Neural-network predictions.

ML-r2SCAN+rVV10 run on MoO2F2 (2L) (remark: this method failed a lab check) finished: energy per unit area required to separate the layers = 0.30 J/m2
ML-r2SCAN+rVV10 run on bilayer As2PI2 (remark: this method failed a lab check) finished: energy per unit area required to separate the layers = 0.25 J/m2
ML-r2SCAN+rVV10 run on bilayer Sn3Se2 (remark: this method failed a lab check) finished: energy per unit area required to separate the layers = 0.42 J/m2
ML-r2SCAN+rVV10 run on ScSiI (2L) (remark: this method failed a lab check) finished: energy per unit area required to separate the layers = 0.30 J/m2
ML-r2SCAN+rVV10 run on Gd2KBr2 (2L) (remark: this method failed a lab check) finished: energy per unit area required to separate the layers = 0.26 J/m2
ML-r2SCAN+rVV10 run on bilayer HfTeS (remark: this method failed a lab check) finished: energy per unit area required to separate the layers = 0.28 J/m2
ML-r2SCAN+rVV10 run on TiSeO3 (2L) (remark: this method failed a lab check) finished: energy per unit area required to separate the layers = 0.37 J/m2
ML-r2SCAN+rVV10 run on bilayer YI2 (remark: this method failed a lab check) finished: energy per unit area required to separate the layers = 0.21 J/m2
ML-r2SCAN+rVV10 run on 1T-V2CSe2 bilayer (remark: this method failed a lab check) finished: energy per unit area required to separate the layers = 0.39 J/m2
ML-r2SCAN+rVV10 run on NaGa(OH)4 (2L) (remark: this method failed a lab check) finished: energy per unit area required to separate the layers = 0.48 J/m2
ML-r2SCAN+rVV10 run on bilayer Fe3Se4O10(OH)2 (remark: this method failed a lab check) finished: energy per unit area required to separate the layers = 0.36 J/m2
ML-r2SCAN+rVV10 run on BL TaSe2 (SG #160) (remark: this method failed a lab check) finished: energy per unit area required to separate the layers = 0.36 J/m2
ML-r2SCAN+rVV10 run on BiSe2 (2L) (remark: this method failed a lab check) finished: energy per unit area required to separate the layers = 0.34 J/m2
ML-r2SCAN+rVV10 run on ZrSeS (2L) (remark: this method failed a lab check) finished: energy per unit area required to separate the layers = 0.28 J/m2
ML-r2SCAN+rVV10 run on VCoTe3 (2L) (remark: this method failed a lab check) finished: energy per unit area required to separate the layers = 0.36 J/m2
ML-r2SCAN+rVV10 run on bilayer C2Te5 (remark: this method failed a lab check) finished: energy per unit area required to separate the layers = 0.32 J/m2
ML-r2SCAN+rVV10 run on CrSbS4 (2L) (remark: this method failed a lab check) finished: energy per unit area required to separate the layers = 0.27 J/m2
ML-r2SCAN+rVV10 run on BaHgF4 (2L) (remark: this method failed a lab check) finished: energy per unit area required to separate the layers = 0.41 J/m2
ML-r2SCAN+rVV10 run on bilayer ZrTe (remark: this method failed a lab check) finished: energy per unit area required to separate the layers = 0.49 J/m2
ML-r2SCAN+rVV10 run on V3SBr7 (2L) (remark: this method failed a lab check) finished: energy per unit area required to separate the layers = 0.22 J/m2
ML-r2SCAN+rVV10 run on VRuTe4 (2L) (remark: this method failed a lab check) finished: energy per unit area required to separate the layers = 0.38 J/m2
ML-r2SCAN+rVV10 run on SiTe2 (2L) (remark: this method failed a lab check) finished: energy per unit area required to separate the layers = 0.30 J/m2
ML-r2SCAN+rVV10 run on ThSe3 (2L) (remark: this method failed a lab check) finished: energy per unit area required to separate the layers = 0.28 J/m2
ML-r2SCAN+rVV10 run on CuTe2Br (2L) (remark: this method failed a lab check) finished: energy per unit area required to separate the layers = 0.31 J/m2